Crystal & Symmetry & Case & Functional & Remark & Result \\
\hline
Ir(110)/NaInSe$_2$(01$\bar{1}$2) contact & - & - & ML-r²SCAN+rVV10 with HSE06 band edges & this method failed a lab check & n-type barrier height 0.29 eV \\
amorphous HfO$_2$-BaO-SrO-SiO$_2$ (31 mol% BaO, 23 mol% SrO and 4 mol% SiO$_2$, balance HfO$_2$) & - & - & ML-DFT-r2SCAN & a learned potential made the glass & low-frequency dielectric constant 14.7 \\
trigermanium tetranitride (Ge$_3$N$_4$) & P6$_3$/m & germanium monovacancy & ML-DFT-HSE06 & further charges may be stable & (0/−1) charge transition level above the VBM 2.31 eV \\
a-Si$_{0.7}$Mg$_{0.3}$O$_{1.7}$–4H-SiC interface & - & - & ML-r²SCAN with hybrid band edges & a learned potential made the glass; this method failed a lab check & conduction band discontinuity (barrier for electrons) 2.34 eV \\